Estimates for ideal, clean interfaces

crystal	method	remark	work of separation W_sep [J m-2]
Fm-3m BaF2(110) on P2/c ScTaO4(110)	ML-predicted r²SCAN+rVV10	-	0.8
tetragonal FePd(101) on orthorhombic PdF4(100)	ML-predicted r²SCAN+rVV10	this method failed a lab check: work of separation	4
F-43m ZrCoBi(110) on F-43m ScPdSb(100)	ML-predicted r²SCAN+rVV10	-	1.7
hcp Tl(0001) on tetragonal Sn(100)	ML-predicted r²SCAN+rVV10	-	0.9
monoclinic ZnWO4(110) on cubic Tl2PtCl6(111)	ML-predicted r²SCAN+rVV10	-	0.5
P213 RuSi(110) on Fddd Ag2SeO4(111)	ML-predicted r²SCAN+rVV10	-	1.6
β-Mo2N(001) on hexagonal LaSeF(10-14)	ML-predicted r²SCAN+rVV10	this method failed a lab check: work of separation	1.4
Pm-3n Mo3Si(100) on P2/c InTaO4(11-1)	ML-predicted r²SCAN+rVV10	this method failed a lab check: work of separation	1.9